Surrogate-model predictions for possibly hypothetical materials (not simulated directly).

compound, symmetry, method, result
Ag2CdZn3Ga2S8, #1, ML-r2SCANh, optical dielectric constant 5.41
CsSiS3, #15, "ML-r2SCAN+rVV10, without spin-orbit coupling, over all directions", effective mass of electrons 1.82 m0